Cu<sub>3</sub>Ga intermetallic (Cmcm, #63) by ML-r2SCAN meta-GGA => imaginary part of the interband dielectric function at 1 eV 23